Estimates, from a fitted model

compound | ML-estimated mean atomic volume [Å³]
Eu(LiS)2 19.54
Mg0.07Mn0.93SiN2 10.95
Zn2H8S3Cl2O12 11.15
KCoBr3 28.5
K4CoBr6 32.5
K3Tl5Cl 33.4
K2Nb19Cu5TeS3 17.54
Co3H8C2Se2O10 10.17